| crystal | space group | method | static dielectric constant |
|---|---|---|---|
| Zr6O11(OH)2 | C2/m | ML-r²SCAN | 16.1 |
| Li2MgMnF6 | R3 | ML-r²SCAN+U and HSE06 | 7.3 |
| Lu2Mg3O6 | No. 15 | ML-r²SCAN | 14.9 |
| Ba7CuRu16O48 | No. 8 | ML-r²SCAN+U and HSE06 | 17.6 |
| Tm2MgZrO6 | P21/c | ML-r²SCANh | 22.9 |
| Hf(SO3)2 | No. 14 | ML-r²SCAN | 10.6 |
| SrYTm2Ag3Te6Se | No. 63 | ML-r²SCAN and r²SCAN+rVV10 | 18.3 |
| SnGe7Si16S48 | No. 5 | ML-r²SCAN and r²SCAN+rVV10 | 7.2 |
| RbAgGa2Br8 | No. 147 | ML-r²SCAN and r²SCAN+rVV10 | 6.8 |
| K3LiCo3BiO8 | No. 227 | ML-r²SCAN | 16.5 |
| Ba4TiO6 | No. 167 | ML-r²SCAN | 32.9 |
| Sn8Se7S | No. 2 | ML-r²SCAN and r²SCAN+rVV10 | 30.4 |
| Sr2AsO4 | No. 34 | ML-PBEsol+U | 11.3 |
| Cs2SiTe4 | No. 12 | ML-r²SCAN and r²SCAN+rVV10 | 8.3 |
| Ba2Bi2O7 | Imma | ML-r²SCAN | 18.2 |
| Li2MgHfSb2W3O18 | No. 143 | ML-r²SCAN | 19.9 |